Machine-learning estimates, not calculations

{"formula": "tetragonal Ti5Te4(100) on top of rhombohedral Sb(0001)", "xc": "surrogate r²SCAN+rVV10", "work of separation [J m⁻²]": 0.27}
{"formula": "hexagonal AlB2(0001) on top of hexagonal Ni3N(10-11)", "xc": "surrogate r²SCAN+rVV10", "work of separation [J m⁻²]": 4.6}
{"formula": "I4/mmm MoSi2(001) on Cmcm Fe3Al2Si4(021)", "xc": "surrogate r²SCAN+rVV10", "work of separation [J m⁻²]": 3.12}
{"formula": "Re(0001) on ThO2(110) (fluorite structure)", "xc": "surrogate r²SCAN+rVV10", "remark": "this method failed a lab check: a work of adhesion's change between two substrates", "work of separation [J m⁻²]": 1.29}
{"formula": "cubic Co2MnSi(111) on top of tetragonal SrMoO4(112)", "xc": "surrogate r²SCAN+rVV10", "remark": "this method failed a lab check: work of separation", "work of separation [J m⁻²]": 1.39}
{"formula": "fcc Rh(100) on top of orthorhombic MoP2(111)", "xc": "surrogate r²SCAN+rVV10", "work of separation [J m⁻²]": 4.37}
{"formula": "I41md NbP(001) on P-31m CdAs2O6(10-12)", "xc": "surrogate r²SCAN+rVV10", "remark": "this method failed a lab check: work of separation", "work of separation [J m⁻²]": 2.98}
{"formula": "InSe(0001) (P63/mmc) on top of orthorhombic PtF4(100)", "xc": "surrogate r²SCAN+rVV10", "work of separation [J m⁻²]": 0.64}
{"formula": "tetragonal NbP(101) on top of pyrite-type CuS2(110)", "xc": "surrogate r²SCAN+rVV10", "work of separation [J m⁻²]": 3.16}
{"formula": "C15 LuIr2(111) on top of tetragonal CdZnTe2(001) [zincblende (100)]", "xc": "surrogate r²SCAN+rVV10", "remark": "this method failed a lab check: work of separation", "work of separation [J m⁻²]": 1.94}
{"formula": "tetragonal HfH2(112) on top of cubic CdS(110)", "xc": "surrogate r²SCAN+rVV10", "remark": "this method failed a lab check: work of separation", "work of separation [J m⁻²]": 1.44}
{"formula": "monoclinic Pd7Se2(001) on top of monoclinic ZrS3(001)", "xc": "surrogate r²SCAN+rVV10", "remark": "this method failed a lab check: work of separation", "work of separation [J m⁻²]": 0.71}
{"formula": "orthorhombic VB(111) on top of monoclinic As2Te3(100)", "xc": "surrogate r²SCAN+rVV10", "remark": "this method failed a lab check: work of separation", "work of separation [J m⁻²]": 1.21}
{"formula": "α-Pt2Si(101) on top of cubic Ca(110)", "xc": "surrogate r²SCAN+rVV10", "work of separation [J m⁻²]": 2.94}
{"formula": "P4mm BaTiO3(100) on P42/nmc Zn3P2(001)", "xc": "surrogate r²SCAN+rVV10", "work of separation [J m⁻²]": 0.97}
{"formula": "I4/mcm Ir3Si(001) on Im-3m V(110)", "xc": "surrogate r²SCAN+rVV10", "work of separation [J m⁻²]": 6.64}